A fitted model's guesses (not simulated directly)

We ran ML-r2SCAN+rVV10 on a-(SiO$_{2}$)$_{0.802}$(Al$_{2}$O$_{3}$)$_{0.114}$(B$_{2}$O$_{3}$)$_{0.084}$ (remark: a learned potential made the glass) and found that its Young's modulus is 64 GPa. When the (10-12) surface of Eu3Mn2Ga3 in P63/mcm is calculated with ML-r²SCAN, the adsorption energy of H by r2SCAN is -0.7 eV.